Surrogate-model predictions

According to estimated HSE06, the F_Si-Y_Si complex in silicon has a binding energy (positive if they attract) (F_Si(+1) + Y_Si(0) → F_Si–Y_Si(+1)) of 2.92 eV.